SiGe(001)/Mg2Au interface by ML-DFT-r2SCAN → interfacial energy 0.74 J/m2